Estimates, from a fitted model

For each compound: ML-estimated fundamental band gap [electron volts]; ML-estimated modulus of compression [GPa]; ML-estimated atomic volume [Å³]; ML-estimated formation energy [eV/atom]; ML-estimated linear thermal expansivity [10⁻⁶ K⁻¹]
Li0.51Na0.49AsSe2: 1.52 23.5 23.9 -0.62 26
KBeP (space group P4/nmm): 2.05 40.3 21.0 -0.58 19
Bi2O7SiSr2: 3.30 71 15.39 -2.44 11
As10Ga4GeSr6Zn: 0.94 51 25.2 -0.84 13
NiRb2S2: 1.91 23.1 29.2 -1.01 28
GaV3.9Ti0.1Se8: 0.17 84 20.0 -0.87 11
CsSn0.99Ge0.01Br3: 1.83 18.3 38.6 -1.36 28
Tb4AlSbS9: 2.22 66 21.9 -1.81 12
H9Rb2Re: 5.51 14.6 13.66 -0.24 36
Sn2SbS1.5O0.5I3: 1.59 19.7 32.7 -0.51 21
CsGd0.97Cr0.03ZnS3: 3.38 32.1 27.1 -1.76 18
BiKTe2: 0.58 28.4 36.3 -0.61 23
In3S6Sb: 1.91 32.3 23.4 -0.58 15
Al2CrO14Pb6Si: 2.59 48.6 15.81 -2.00 13
KVSnO4: 1.69 84 14.32 -2.24 12
Cl5HPb: 3.06 12.2 25.9 -0.69 31
IO2SbSn: 2.09 39.0 22.5 -1.20 17
N3SbSi: 2.99 76 13.95 -0.24 7.1
Ge0.1Sr0.9Se0.78S0.22: 2.85 48.4 28.8 -2.12 15
K1.4Tl0.6GeTe3: 1.00 15.6 34.5 -0.57 27
Li0.5GePb1.75S3.99Se0.01: 2.01 34.5 24.0 -0.60 15
Nd3O12Sc5: 5.48 172 12.81 -3.90 9
BGaInRbTe5: 1.43 19.0 32.9 -0.45 19
Yb0.6Tb0.4VO4: 3.51 136 13.31 -3.15 4.4